Properties predicted by machine learning (not simulated directly).

- Hf₃N₄(010) (Pbam, no. 55): ML-r2SCAN γ_surf 1.61 J/m2
- PtSc₄S₂(010) (Cmcm, no. 63): ML-r2SCAN γ_surf 1.11 J/m2
- Ge3TiSi4O16 (P-4m2), (110) surface: ML-r2SCAN γ_surf 1.19 J/m2
- PbK₂Cl₄(110) (P4/mmm, no. 123): ML-r²SCAN+rVV10 γ_surf 0.25 J/m2
- Ga₉Pd₂Ca₃(015) (Immm, no. 71): ML-r2SCAN γ_surf 1.02 J/m2
- BeMgB₂O₅(102̄) (P1̄, no. 2): ML-r2SCAN γ_surf 0.74 J/m2
- Ga₂MoAg(102) (P4/mmm, no. 123): ML-r2SCAN γ_surf 1.14 J/m2
- PrCaBaSbO₆(100) (P1̄, no. 2): ML-r2SCAN γ_surf 1.12 J/m2
- CaPbAc2O6 (P21/c), (11-3) surface: ML-r²SCAN+rVV10 γ_surf 1.20 J/m2
- SrGe2BiBrO6 (Cmcm), (001) surface: ML-r2SCAN γ_surf 0.55 J/m2
- Th₃CeTe₆(100) (P2₁/m, no. 11): ML-r2SCAN γ_surf 0.51 J/m2
- Cd4P6O19 (P-1), (01-1) surface: ML-r2SCAN γ_surf 0.53 J/m2